Surrogate-model predictions for known or invented materials.

| compound | symmetry | method | remark | result |
|---|---|---|---|---|
| RbSrAgGeF8 | P-1 | ML-r2SCAN | - | predicted smallest direct band-gap energy Eg,dir 3.21 eV |
| Li5CeAl2B12C2 | Cmcm | ML-PBEsol | - | magnetic moment per atom 0.000 μB per atom |
| AlN(10-10) on top of trigonal La2O3(0001) | - | ML-r2SCAN+rVV10 | - | interfacial dipole shift 1.19 eV |
| Te2SO7(010) with an Al(100) overlayer | - | ML-r2SCAN+rVV10 with HSE06 band edges | this method failed a lab check | Schottky barrier height for holes 3.78 eV |